Values estimated by a neural network for known or invented materials:

With an ML model of a learned potential, we obtain for amorphous Si53Al31La16 oxynitride with 34% N a mass density of 3.5 g/cm^3.
Calculations on melt-quenched amorphous TaYSiOxNy (Ta:Y:Si = 51:33:16, O:N = 71:29) with an ML model of a learned potential yield a mass density of 6.1 g/cm^3.
Calculations on amorphous Al62Si22Y16 oxide with an ML model of a learned potential yield a mass density of 3.2 g/cm^3.
With an ML model of a learned potential, we obtain for melt-quenched amorphous As0.23Te0.4S0.37 a mass density of 4.4 g/cm^3.
With an ML model of a learned potential, we obtain for amorphous As16Ga5Se59Te20 a mass density of 4.6 g/cm^3.
With an ML model of a learned potential, we obtain for amorphous Si61Sr26Al13 oxide a mass density of 2.9 g/cm^3.
With an ML model of a learned potential, we obtain for melt-quenched amorphous Ge0.33As0.05Sb0.22Se0.4 a mass density of 5.0 g/cm^3.
Calculations on melt-quenched amorphous Ga0.13Ge0.25S0.62 with an ML model of a learned potential yield a mass density of 3.0 g/cm^3.
Calculations on melt-quenched amorphous Ge0.24Sb0.1Se0.66 with an ML model of a learned potential yield a mass density of 4.2 g/cm^3.
With an ML model of a learned potential, we obtain for melt-quenched amorphous GeAlSrOxNy (Ge:Al:Sr = 48:47:5, O:N = 91:9) a mass density of 3.5 g/cm^3.
With an ML model of a learned potential, we obtain for amorphous Si61Sc39 oxynitride with 39% N a mass density of 3.1 g/cm^3.
With an ML model of a learned potential, we obtain for melt-quenched amorphous SiMgTiOxNy (Si:Mg:Ti = 42:39:19, O:N = 83:17) a mass density of 3.0 g/cm^3.
Calculations on amorphous As65La20Ta15 oxide with an ML model of a learned potential yield a mass density of 4.8 g/cm^3.
With an ML model of a learned potential, we obtain for melt-quenched amorphous Si0.56Al0.3Mg0.14O1.71 a mass density of 2.4 g/cm^3.
With an ML model of a learned potential, we obtain for melt-quenched amorphous SiAlTaOxNy (Si:Al:Ta = 60:22:18, O:N = 61:39) a mass density of 3.9 g/cm^3.
Calculations on melt-quenched amorphous LaSiOxNy (La:Si = 59:41, O:N = 84:16) with an ML model of a learned potential yield a mass density of 5.1 g/cm^3.
Calculations on melt-quenched amorphous Ge0.2Te0.35S0.45 with an ML model of a learned potential yield a mass density of 3.8 g/cm^3.
Calculations on melt-quenched amorphous Si0.14Se0.48S0.38 with an ML model of a learned potential yield a mass density of 2.9 g/cm^3.
With an ML model of a learned potential, we obtain for melt-quenched amorphous SiTiSrOxNy (Si:Ti:Sr = 36:33:31, O:N = 80:20) a mass density of 3.7 g/cm^3.
Calculations on melt-quenched amorphous Ge0.26Si0.07Sb0.07Se0.6 with an ML model of a learned potential yield a mass density of 4.3 g/cm^3.
With an ML model of a learned potential, we obtain for melt-quenched amorphous Ga0.14Se0.86 a mass density of 4.3 g/cm^3.
Calculations on melt-quenched amorphous Ge0.41Te0.59 with an ML model of a learned potential yield a mass density of 5.4 g/cm^3.
Calculations on melt-quenched amorphous Sb0.24Te0.19S0.57 with an ML model of a learned potential yield a mass density of 4.2 g/cm^3.
Calculations on melt-quenched amorphous Al0.46Si0.28La0.26O1.64 with an ML model of a learned potential yield a mass density of 3.8 g/cm^3.